Estimates for ideal, clean interfaces

P213 RhSi(100) on P-6m2 NbN(10-10) by ML-predicted r2SCAN+rVV10 => work of interfacial separation 2 J m-2
Pm-3m HoRh (111) grown on P6_3/mmc erbium (0001) by ML-predicted r2SCAN+rVV10 => work of interfacial separation 3.3 J m-2
Pnma Co2Si(001) on Pnma BaCl2(100) by ML-predicted r2SCAN+rVV10 (remark: this method failed a lab check: work of separation) => work of interfacial separation 0.7 J m-2
P42/mnm MoO2(100) on Im-3m Li(111) by ML-predicted r2SCAN+rVV10 => work of interfacial separation 2.2 J m-2
C2/m Ni3Sn4 (001) grown on R-3m Ti8C5 (01-12) by ML-predicted r2SCAN+rVV10 => work of interfacial separation 2.4 J m-2
Ag(001) on Ni2Si(100) (Co2Si structure) by ML-predicted r2SCAN+rVV10 (remark: this method has passed no lab check, and failed one on pairs that react) => work of separation (WoS) 2.3 J m-2
Pnma dinickel germanide (100) grown on P-3m1 lanthanum oxide (01-11) by ML-predicted r2SCAN+rVV10 (remark: this method failed a lab check: work of separation) => work of interfacial separation 1.3 J m-2
Pm-3n V3Sb (110) grown on Cmmm Nb5B6 (010) by ML-predicted r2SCAN+rVV10 => work of interfacial separation 5.1 J m-2
lanthanum (001) bonded to strontium oxide (110) by ML-predicted r2SCAN+rVV10 (remark: this method failed a lab check: a work of adhesion's change between two substrates) => work of separation (WoS) 1.5 J m-2
R-3c aluminum fluoride (10-14) grown on P6_3mc cadmium sulfide (11-20) by ML-predicted r2SCAN+rVV10 => work of interfacial separation 0.7 J m-2
Fm-3m lead (100) grown on Pm-3m TmMg (100) by ML-predicted r2SCAN+rVV10 => work of interfacial separation 2 J m-2
P6_3mc cadmium sulfide (10-10) grown on P4_12_12 silica (100) by ML-predicted r2SCAN+rVV10 => work of interfacial separation 1.7 J m-2
P6_3/mmc nickel antimonide (10-11) grown on I-42d cadmium tin arsenide (100) by ML-predicted r2SCAN+rVV10 (remark: this method failed a lab check: work of separation) => work of interfacial separation 1.4 J m-2
R-3m KPrS2 (10-14) grown on P4_2/mnm magnesium fluoride (100) by ML-predicted r2SCAN+rVV10 => work of interfacial separation 0.4 J m-2
Fm-3m lead sulfide (111) grown on Fm-3m sodium bromide (100) by ML-predicted r2SCAN+rVV10 => work of interfacial separation 0.2 J m-2
P42/mnm SnO2(110) on R-3m TlBiTe2(0001) by ML-predicted r2SCAN+rVV10 => work of interfacial separation 0.6 J m-2